Machine-learning estimates:

| Crystal | Functional | Remark | Electron barrier height [eV] |
|---|---|---|---|
| ZrB2(10-11) on a CaSb2O6(10-12) substrate | ML-r²SCAN+rVV10 with HSE06 band edges | this method failed a lab check | 0.5 |